ML estimates.

When NiS8Ta4 (space group P63/mmc) is calculated with ML-r²SCAN, the shear modulus is 58 GPa. We ran ML-r²SCAN on Co3Ge4Sc2Zn6Zr5 (space group P31m) and found that its formation energy is -0.53 eV/atom. When O5Pr9Sb5 (space group P4/n) is calculated with ML-r2SCAN+rVV10, the bulk modulus is 75 GPa. We ran ML-HSE06 + SOC on the In0.75Ga0.25Sb–In0.25Ga0.75Sb heterointerface, (001) orientation, at the in-plane lattice constant of AlSb (remark: this method failed a lab check) and found that its electron barrier from the first layer into the second is 0.05 eV. We ran ML-r2SCAN+rVV10 on NaP3Sr4 (space group R-3m) and found that its mean lattice thermal conductivity with one isotope of each element at 300 K by the Boltzmann equation in r2SCAN is 1.56 W/(m K). When the point defect Sr_Ag in Ag2S2SnTe (space group Imm2) is calculated with ML-r2SCAN+rVV10 with HSE06 band edges (remark: further charges may be stable), the transition level above valence band (+1/0) is 0.90 eV. When single-layer α-In2Se3 (octahedral In down) contacted by NiSi2(110) is calculated with ML-r2SCAN+rVV10, the unrelaxed work of separation is 0.71 J/m². When a rhombohedral Bi2Te2Se(0001)/wurtzite-kesterite Ag2ZnSiS4(010) stack is calculated with ML-r2SCAN+rVV10 (remark: this method failed a lab check), the work of separation is 0.25 J/m². We ran ML-r²SCAN on a (112)-oriented HfIr4Y3 surface (space group P4/mmm) and found that its work function is 3.69 eV. When the point defect Ge_i in CdGeAs2 (cadmium germanium diarsenide) (space group I-42d) (in the growth that favours it most) is calculated with ML-r2SCAN with HSE06 band edges (remark: further charges may be stable), the formation energy with Fermi level in mid gap is 2.56 eV. When Bi4Pt2Rh2Sr6W (space group C2/m) is calculated with ML-r²SCAN, the bulk modulus is 49.6 GPa. When the (101) surface of Co3Zn2 (space group P41212) is calculated with ML-RPBE, the adsorption energy of H by RPBE is -0.42 eV. When Ra migration by the interstitial mechanism in RaTiO3 (space group Pm-3m) (charge: 2, path: the easiest) is calculated with ML-r2SCAN on a learned potential's paths, the migration barrier is 0.37 eV. When the Hg0.4375Cd0.5625S–Ga0.3125Al0.6875As0.875P0.125 heterointerface, (001) orientation, at the in-plane lattice constant of InP is calculated with ML-HSE06 + SOC (remark: this method failed a lab check), the hole barrier from the first layer into the second is -0.78 eV. We ran ML-r²SCAN on a (102)-oriented FO2RbTi surface (space group I4/mcm) and found that its ionization potential is 5.79 eV. We ran ML-HSE on the point defect Fe_Mg in GeMg2S4 (space group Pnma) (remark: further charges may be stable) and found that its transition level above valence band (0/-1) is 3.15 eV.